Estimates from a network trained on simulations (not simulated directly)

According to ML-r²SCAN with HSE06 band edges, TiPt8 in contact with 4H-SiC(0001) (remark: this method failed a lab check) has a φ_Bn of 2.0 eV.